| Formula | Method | Remark | Electron Schottky barrier [eV] |
|---|---|---|---|
| Fm-3m Ag(110) on Pnma Sb2S3(101) | ML-r²SCAN+rVV10 with HSE06 band edges | this method failed a lab check | 0.44 |